1. amorphous Co51Sr49 oxynitride with 48% N: ML-r²SCAN+rVV10 (remark: a learned potential made the glass) elastic modulus (E) 62 GPa